# Neural-network predictions for known or invented materials (not first-principles results)

Sr0.5Pb0.5Zr0.25Ti0.75O3/NaTaO3 on La0.5Y0.5ScO3(001) / an ML model of a dielectric-dependent hybrid + SOC (remark: this method failed a lab check) / conduction-band edge of the second layer above that of the first layer 0.34 eV
La0.5Y0.5Al0.25In0.75O3/Ca0.5Pb0.5Hf0.5Ti0.5O3 on KTaO3(001) / an ML model of a dielectric-dependent hybrid + SOC (remark: this method failed a lab check) / conduction-band edge of the second layer above that of the first layer -1.10 eV